Co1 Ga1 Zn2 [I4/mmm, no. 139] was studied in ML-r2SCAN, where its minimum unscreened plasma energy over polarizations equals 2.83 eV. Br9 Cs3 Pb2 [P3̄m1, no. 164] was studied in ML-r2SCAN+rVV10, where its absorptance averaged over the solar spectrum in the opaque limit equals 82.6 %. Within ML-r2SCAN+rVV10, Tl (0001)/La-terminated La₂SiO₅ (010) (remark: this method failed a lab check) is found to have a wetting angle of 83 degrees. Within ML-r2SCAN, B1 Ru3 Zr1 [Pm3̄m, no. 221] is found to have an imaginary permittivity ε″ at 633 nm of 12.6. Y2PtCu [P21/m] was studied in ML-r2SCAN, where its lowest Drude plasma frequency equals 3.09 eV. Within ML-r2SCAN, the neutral In vacancy (VIn) in In4 Nb1 [Im3̄m, no. 229] (In-rich) is found to have a total magnetic moment change ΔM of 0.00 μB. As4 Ba1 Ga2 Si1 [I4̄2m, no. 121] was studied in ML-r2SCAN, where its max. shear d coefficient equals 8.8 pC/N. Within ML-r2SCAN, CuHF2 [R-3m] (at 300 K) is found to have a median mean free path of heat-carrying phonons of 5.8 nm. Ag1 Cl4 I4 Mn1 Si1 Zn1 [I4̄m2, no. 119] was studied in ML-r2SCAN, where its predicted ∂E_g/∂(ln V) equals 0.90 eV. MgTiO3 [C2/c] was studied in ML-r2SCAN, where its effective longitudinal optical phonon frequency equals 87.2 meV. Within ML-r2SCAN, As1 Li1 O5 Si1 [C2/c, no. 15] is found to have an energy offset between the first and second valence bands of 0.189 eV. Ca6 Co2 O9 [P3̄1m, no. 162] was studied in ML-r2SCAN, where its crystallographic density D_x equals 3.91 g/cm³.